Rough figures, taken from calculations and perturbed at random

Crystal, Space group, System, Theory, Remark, Result
monoclinic HfO2, "P21/c, monoclinic", In-on-Hf substitution next to a Lu-on-Hf substitution (In_Hf–Lu_Hf), approximate HSE06, the host may rearrange around In_Hf–Lu_Hf(0), ε(0/-2) − E_v 1.62 eV
Cu2O, Pn-3m, "Sb migration by the interstitial mechanism, cuprite, charge +1", approximate r2SCAN, "The lowest form's or the saddle's largest moves, in the smaller cell and then in HSE06, add up to over 0.8 Å, so HSE06's value is less sure; In HSE06, in the smaller cell, the end of a hop relaxed to below the form that HSE06's barrier counts from, so that barrier may be too low by about 0.2 eV", barrier to long-range migration in three dimensions 0.61 eV
α-quartz SiO2, P3221, C on Si's site next to Ge on Si's site, approximate HSE06, the host may rearrange around C_Si–Ge_Si(-2), binding energy of the complex for (C_Si–Ge_Si)′′ formed from C_Si^× + Ge_Si′ + e⁻ (isolated defects minus complex) 1.99 eV
rutile GeO2, P42/mnm, Al on Ge's site next to N on O's site, approximate HSE06, Al_Ge–N_O(+4) may not be converged; the host may rearrange around N_O(+4), binding energy of the complex for (Al_Ge–N_O)^•••• formed from Al_Ge^× + N_O^•••• (isolated defects minus complex) 3.42 eV
bixbyite In2O3, Ia-3, C on O's site next to Ge on In's site, approximate HSE06, the host may rearrange around C_O–Ge_In(+5); C_O–Ge_In(+5) may not be converged, ε(+5/+3) − E_v 1.76 eV
monoclinic Ga2O3, -, Li-on-Ga substitution next to a Li interstitial (Li_Ga–Li_i), approximate HSE06, -, ε(+1/0) − E_v 0.83 eV
cubic C, "Fd-3m, cubic", substitutional Be atom next to a substitutional O atom (Be_C–O_C), approximate HSE06, -, binding energy of the complex for neutral pair from neutral constituents (isolated defects minus complex) 6.47 eV
tetragonal SnO, -, Y-on-Sn substitution next to the Sn vacancy (Y_Sn–V_Sn), approximate HSE06, -, binding energy of the complex for neutral pair from neutral constituents (isolated defects minus complex) 1.39 eV
Si-I, -, substitutional Sn atom next to a H interstitial (Sn_Si–H_i), approximate HSE06, -, binding energy of the complex for neutral pair from neutral constituents (isolated defects minus complex) 0.45 eV
rock-salt MgO, -, Li-on-Mg substitution next to a N-on-O substitution (Li_Mg–N_O), approximate HSE06, -, binding energy of the complex for neutral pair from neutral constituents (isolated defects minus complex) 1.27 eV
cubic GaP, -, N-on-P substitution next to a Si-on-Ga substitution (N_P–Si_Ga), approximate HSE06, -, binding energy of the complex for (N_P–Si_Ga)′ formed from N_P^× + Si_Ga^• + 2 e⁻ (isolated defects minus complex) 0.43 eV
monoclinic HfZrO4, "Pc, monoclinic", "Al-on-Zr substitution next to a W-on-Hf substitution (Al_Zr–W_Hf), an ordered alloy", approximate HSE06, -, ε(-1/-2) − E_v 5.02 eV
CuAu-I ordered InGaAs2, -, "Te-on-As substitution next to a H interstitial (Te_As–H_i), an ordered alloy", approximate HSE06, -, binding energy of the complex for (Te_As–H_i)^•• formed from Te_As^• + H_i^• (isolated defects minus complex) -0.26 eV
α-Al2O3, R-3c, La on Al's site next to a vacancy of O, approximate HSE06, -, binding energy of the complex for (La_Al–V_O)^× formed from La_Al^× + V_O^× (isolated defects minus complex) 0.95 eV
bixbyite Sc2O3, -, N-on-O substitution next to a H interstitial (N_O–H_i), approximate HSE06, -, ε(+3/0) − E_v 1.58 eV
c-BN, -, C-on-B substitution next to a S-on-N substitution (C_B–S_N), approximate HSE06, C_B–S_N(0) can rearrange into a lower defect; C_B–S_N can rearrange into a lower defect, binding energy of the complex for neutral pair from neutral constituents (isolated defects minus complex) 2.15 eV
wurtzite AlN, -, Si-on-Al substitution next to the N vacancy (Si_Al–V_N), approximate HSE06, -, binding energy of the complex for (Si_Al–V_N)^•• formed from Si_Al^• + V_N^• (isolated defects minus complex) -0.9 eV
4H-SiC, -, C antisite on the Si site next to an O interstitial (C_Si–O_i), approximate HSE06, C_Si–O_i can rearrange into a lower defect; at or just beyond a band edge in HSE06, ε(0/-2) − E_v 3.57 eV
diamond-cubic Ge, Fd-3m, In on Ge's site next to a vacancy of Ge, approximate HSE06, -, binding energy of the complex for E_F at the CBM (isolated defects minus complex) 0.83 eV
sphalerite-type CdTe, -, As-on-Te substitution next to the Te vacancy (As_Te–V_Te), approximate HSE06, -, binding energy of the complex for (As_Te–V_Te)^• formed from As_Te′ + V_Te^•• (isolated defects minus complex) 0.52 eV
wurtzite GaN, "P63mc, hexagonal", Ca-on-Ga substitution next to a F interstitial (Ca_Ga–F_i), approximate HSE06, Ca_Ga–F_i(0) can rearrange into a lower defect; Ca_Ga–F_i can rearrange into a lower defect; F_i can rearrange into a lower defect, binding energy of the complex for neutral pair from neutral constituents (isolated defects minus complex) 1.64 eV
monoclinic ZrO2, P21/c, F on O's site next to interstitial F, approximate HSE06, F_O–F_i can rearrange into a lower defect; the host may rearrange around F_i(0); F_i can rearrange into a lower defect, binding energy of the complex for neutral pair from neutral constituents (isolated defects minus complex) 4.51 eV
rutile SnO2, -, Sb-on-Sn substitution next to a Sb-on-Sn substitution (Sb_Sn–Sb_Sn), approximate HSE06, -, binding energy of the complex for neutral pair from neutral constituents (isolated defects minus complex) -0.38 eV
monoclinic InGaZnO4, "P2/m, monoclinic", "Ga antisite on the Zn site next to the O vacancy (Ga_Zn–V_O), an ordered alloy", approximate HSE06, -, ε(+3/+1) − E_v 2.3 eV
HfSiO4, I41/amd, Ti on Hf's site next to Y on Hf's site, approximate HSE06, -, binding energy of the complex for (Ti_Hf–Y_Hf)′′ formed from Ti_Hf′ + Y_Hf′ (isolated defects minus complex) -0.6 eV
hexagonal La2O3, -, F-on-O substitution next to a N-on-O substitution (F_O–N_O), approximate HSE06, the host may rearrange around F_O–N_O(+5); F_O–N_O(+5) may not be converged; N_O(+4) may not be converged, binding energy of the complex for (F_O–N_O)^••••• formed from F_O^• + N_O^•••• (isolated defects minus complex) -0.36 eV
zinc-blende GaAs, F-43m, B on Ga's site next to Se on As's site, approximate HSE06, at or just beyond a band edge in HSE06, ε(+1/0) − E_v 1.4 eV
fcc Ir, "Fm-3m, cubic", F interstitial migration, approximate r2SCAN, -, barrier to long-range migration in three dimensions 1.59 eV
anatase TiO2, "I41/amd, tetragonal", "Cu interstitial migration, 2+ charge state, unpaired electrons: 1", approximate r2SCAN, -, barrier to long-range migration in three dimensions 0.72 eV
cubic BAs, F-43m, Be on B's site next to Si on B's site, approximate HSE06, -, binding energy of the complex for neutral pair from neutral constituents (isolated defects minus complex) 2.44 eV
bulk 2H-WS2, "P63/mmc, hexagonal", "Li interstitial migration, 1+ charge state", approximate r2SCAN, -, migration energy for two-dimensional diffusion in the (0 0 1) plane 0.73 eV